stack with a mixed oxide of scandium (50%) and molybdenum (50%) between amorphous SiO$_2$ and amorphous HfO$_2$ / ML-DFT-r2SCAN (remark: a learned potential made the glass; this method failed a lab check; the HfO2 is largely crystalline) / threshold voltage shift -0.165 V